Predictions of a model fitted to DFT for known or invented materials:

ML-r2SCAN+rVV10 run on C2H9BeKN in P-1, #2 finished: hole mass = 7.7 m_e
ML-r2SCAN run on amorphous Zr55Si32Co13 oxide (remark: a learned potential made the glass) finished: static dielectric constant = 14.0
ML-r2SCAN run on KTlY2Hg2Te6 in Pmmn, #59 finished: static k value = 21.9
ML-r2SCAN run on GaMn on amorphous HfO2 (remark: a learned potential made the glass) finished: unrelaxed interfacial separation energy per unit area = 0.80 J/m2